According to ML-DFT (r2SCAN), VCr2Si (vanadium chromium silicide) in P42/mmc, no. 131 has a B_0 of 215 GPa.

At the ML-r2SCAN+rVV10 level, a film of AgMg(110) on LiCl(001) (remark: this method failed a lab check) shows an interfacial work of separation of 0.25 J/m².

At the ML-DFT (r2SCAN) level, AlSi8NiPt2 in Cmmm, no. 65 (remark: without LO-TO splitting) shows a maximum zone-center phonon frequency (no LO-TO splitting) of 441 1/cm.

According to ML-DFT (r2SCAN), ZrPt5Zn4 in P4/mmm has a rigidity modulus of 74 GPa.

At the ML-r2SCAN+rVV10 with HSE06 band edges level, R-3m Bi(0001) on F-43m BAs(110) (remark: this method failed a lab check) shows an n-type SBH of 1.30 eV.

According to ML-r2SCAN+rVV10, a film of In(101) on Y-terminated YB2(0001) (remark: this method failed a lab check) has an interfacial work of separation of 2.18 J/m².

According to ML-DFT (r2SCAN), the (10-12) Hf3InC2Ba2 surface in P-3, no. 147 has a workfunction of 2.51 eV.

At the ML-DFT (r2SCAN) level, Mg8VIrO11 in Cm (at 300 K) shows a lattice thermal conductivity without isotope scattering of 13.2 W/m-K.

At the ML-r2SCAN on a learned potential's paths level, migration of the O vacancy in magnesium gallate in Fd-3m, no. 227 (ion charge: -2, path: the easiest) shows an E_m of 1.01 eV.

At the ML-DFT (r2SCAN) level, Tl3ThF7 (thallium thorium fluoride) in Cmcm, no. 63 shows an effective mass of electrons of 0.71 mₑ.

At the ML model of the study of adsorption in HSE06 (starting from r2SCAN's structures) level, the (0001) facet of Mn2GaGe2 (manganese gallium germanide) in P-3m1, no. 164 shows a HSE06 adsorption energy of H of -0.28 eV.

At the ML-r2SCAN+rVV10 level, NiSi(001)/Th3Sb4(110) (remark: this method failed a lab check) shows an interfacial work of separation of 2.01 J/m².

At the ML-DFT (r2SCAN) level, Y3BiS6 in Pmn21 shows a ΔH_f of -1.89 eV/atom.

At the ML-DFT (r2SCAN) level, Sr2CuIn4Ge3 (strontium copper indium germanide) in P-4m2, no. 115 shows a ΔH_f of -0.31 eV/atom.

At the ML-hybrid DFT (HSE06) level, the (31-2) surface of CaSr4O5 in C2/m (from the bulk band edges) shows an ionization potential of 4.66 eV.

At the ML-DFT (r2SCAN) level, BaMgGeS4 in P21/m, no. 11 shows an ε_∞ (r2SCAN) of 4.72.